Compound; Symmetry; System; Theory; Remark; Result
monoclinic Mg₃Ga₂Cl₈; C2/m; temperature: 300 K; ML-r2SCAN+rVV10; -; lattice contribution to thermal conductivity in the isotopically pure limit 1.22 W/m-K
tetragonal CsKNaBP₂; P4/nmm; beryllium at the boron position; an ML model of the study of a defect (r2SCAN, against HSE06's band edges, with one trapped carrier's self-interaction removed); further charges may be stable; defect formation energy (DFE) with E_F at the center of the band gap, under defect-favoring growth conditions 0.54 eV
bcc W(100) on top of cubic SrTiO₃(110); -; -; ML-r2SCAN+rVV10 with HSE06 band edges; this method failed a lab check; electron injection barrier 0.18 eV
triclinic Li₄WO₅; P1̄; niobium at the tungsten position; ML-r2SCAN with HSE06 band edges; further charges may be stable; charge-state transition level (0/1-) referenced to the VBM 1.29 eV
tetragonal ordered Hg₀.₈Mg₀.₂Te; I4̄; tellurium on the mercury site; ML-r2SCAN+rVV10 with HSE06 band edges; further charges may be stable; charge-state transition level (1+/0) referenced to the VBM 0.25 eV
tetragonal Ni₁₂AlSn₃; P4/mmm; -; ML-GGA-PBEsol; -; shear modulus G 89 GPa
orthorhombic InGa₃Se₅; I2₁2₁2₁; selenium on the indium site; ML-r2SCAN+rVV10 with HSE06 band edges; further charges may be stable; charge-state transition level (0/1-) referenced to the VBM 0.63 eV
BiRu on amorphous SiO2; -; -; ML-r²SCAN; "a learned potential made the glass; this method failed a lab check"; effective metal work function 3.93 eV
rhombohedral BaNiO₃; R3̄m; -; ML-HSE; -; estimated electronic band gap 2.28 eV
cubic ordered GaSb₀.₂₅As₀.₇₅; P4̄3m; magnesium at the gallium position; ML-r2SCAN+rVV10 with HSE06 band edges; further charges may be stable; charge-state transition level (0/1-) referenced to the VBM 0.03 eV
tetragonal Co₂B(101)/fcc Ag(111) stack; -; -; ML-r2SCAN+rVV10; this method failed a lab check; W_sep 2.65 J m⁻²
bcc Nb(100)/orthorhombic SrGd₂O₄(001) stack; -; -; ML-r2SCAN+rVV10; this method failed a lab check; W_sep 1.71 J m⁻²
bcc Cr(110) on top of skutterudite CoSb₃(110); -; -; ML-r2SCAN+rVV10 with HSE06 band edges; this method failed a lab check; electron injection barrier 0.63 eV
P63/mmc Zr2InN(10-10) on F-43m BeSe(110); -; -; ML-r2SCAN+rVV10 with HSE06 band edges; this method failed a lab check; electron injection barrier 1.01 eV
Cu₇₂W₂₈ amorphous alloy; -; -; ML-r²SCAN; a learned potential made the glass; formation energy E_f 0.31 eV/atom
hexagonal Sr₃ReH₇; P6₃/mmc; -; ML-r²SCAN; -; conduction-band effective mass 1.15 m₀
trigonal HgGe₂Bi₂; P3̄m1; -; ML-HSE; -; estimated electronic band gap 0.00 eV
tetragonal Pd₃MgIr₂; P4/mmm; -; ML-r²SCAN; -; shear modulus G 85 GPa
orthorhombic Os₂GeSi₂; Pbcn; -; ML-r²SCAN; -; bulk modulus B 225 GPa
cubic MnSe; F4̄3m; temperature: 300 K; ML-r2SCAN+rVV10; -; lattice contribution to thermal conductivity in the isotopically pure limit 13.3 W/m-K
MgGa2CN4; Pmn21; (110) surface; ML-r²SCAN; -; ionisation energy 5.21 eV
triclinic PdGe₁₁O₂₄; P1; -; ML-r²SCAN; -; estimated electronic band gap 1.82 eV
monoclinic CuInTeS; Cc; -; ML-HSEsol; without LO-TO splitting; highest Γ-point phonon frequency 303 1/cm
tetragonal NaMoO₃F; I4̄; -; ML-r²SCAN; without LO-TO splitting; highest Γ-point phonon frequency 979 1/cm
Nb₃Cr/amorphous SiO₂ gate stack; -; -; ML-r²SCAN; "a learned potential made the glass; this method failed a lab check"; effective metal work function 3.92 eV
monoclinic Cd₂ZrF₈·6H₂O; C2/c; -; ML-r2SCAN+rVV10; -; conduction-band effective mass 0.63 m₀
Na15Mg4Al7Sn4O30; C2; N on O's site; an ML model of the study of a defect (r2SCAN, against HSE06's band edges); further charges may be stable; defect formation energy (DFE) with E_F at the center of the band gap, under defect-favoring growth conditions 3.07 eV
a-Sb₁₁Te₂₅Se₆₄; -; -; ML-r2SCAN with HSE06's shift; "a learned potential made the glass; this method failed a lab check"; estimated optical band gap (Tauc) 0.89 eV
triclinic Ca₈CrNb₇O₂₄(O₂)₄(001); P1; -; ML-r2SCAN+U; -; ionisation energy 6.82 eV
triclinic OsSi₄As₄; P1; -; ML-r²SCAN; -; conduction-band effective mass 0.42 m₀
ZrTiNi4Sb2; Fm-3m; -; ML-GGA-PBEsol; -; E_f -0.46 eV/atom
amorphous Si70Al30 oxynitride with 33% N; -; -; ML-r²SCAN; a learned potential made the glass; energy of formation -2.26 eV/atom